Within ML-r2SCAN, Mn7C [I4/mmm] is found to have a largest atomic moment of 3.71 μB.

Zr4Pt2Au3 [C2/m] was studied in ML-r2SCAN, where its permittivity at 633 nm (ε1) equals 1.4.

HfLiRbF6 [P-31c] was studied in ML-r²SCAN with spin–orbit coupling, where its conduction spin splitting coefficient α equals 0.0000 eV Å.

Within ML-r2SCAN, Sc3Ir2S2O11 [P-6m2] is found to have an interband ε2 (2 eV) of 0.79.

GeSiS [Pnna] was studied in ML-r²SCAN with spin–orbit coupling, where its valence spin splitting equals 0.00 meV.

Within ML-r²SCAN+rVV10, Sc2BeSe3S [P1] (at T = 300 K) is found to have a frequency below which heat is carried (90%) of 118 cm-1.

Within ML-r2SCAN, Y2ScSi2 [Immm] is found to have an elastic constant (C13) of 42 GPa.

Ca6Sb3P [P21/c] was studied in ML-r²SCAN+rVV10 shifted to the HSE06 gap, where its onset of direct absorption at 1 per μm equals 1.78 eV.

Within ML-r2SCAN, ZnBaOSe [P3m1] is found to have a distance to the next valence band of 0.002 eV.

SnMg4Si [P4/mmm] was studied in ML-r2SCAN, where its electron mass (in the ab plane) equals 0.242 m_e.

Within ML-r2SCAN, Mn3Sc3O11 [Pn-3] is found to have a zero point energy of 72.0 meV/atom.

Within ML-r2SCAN, LiMnAgS4 [Imma] is found to have a magnon bandwidth of 72 meV.

Mn3Cr3Co10 [P-4] was studied in ML-r2SCAN, where its mean sound speed equals 3.74 km/s.

Within ML-r²SCAN+rVV10, Cr2Sc6La2Ba4O3 [P4/mmm] is found to have a daylight through a 10 nm film of 36.6 %.

SnMg2ThN4 [Pmn21] was studied in ML-HSE06, where its reflectance below the gap equals 0.157.

Within ML-r²SCAN shifted to the HSE06 gap, CsAlF4 [I4/mcm] is found to have a direct absorption at 589 nm of 0.0 per μm.

Ni4BaO8 [R-3m] was studied in ML-r²SCAN+U, where its elastic constant (C44) equals 21.3 GPa.

Within ML-r2SCAN, Zn2MnIn [Fm-3m] is found to have a hydrostatic bulk modulus of 79 GPa.

Within ML-r²SCAN+rVV10, CuSb15Sn16Te48 [P1] is found to have a net magnetic moment of 0.000 μB per atom.

Within ML-r2SCAN, Pt5Al [C2/m] is found to have an elastic constant (C44) of 85.2 GPa.

SnRh2V5 [Pbam] was studied in ML-r2SCAN, where its permittivity at 633 nm (ε1) equals 0.1.

Within ML-r2SCAN, Zr12Ti8Ga5Au5C10 [P-42m] is found to have a states at Fermi level with spin-orbit coupling of 0.339 per eV per atom.

Al16H15ClN2O2S [P21/c] was studied in ML-r²SCAN+rVV10 shifted to the HSE06 gap, where its estimated onset above band gap equals 0.229 eV.

Within ML-r²SCAN with spin–orbit coupling, Re3SeCl7 [P3m1] is found to have a conduction spin splitting coefficient α of 0.0865 eV Å.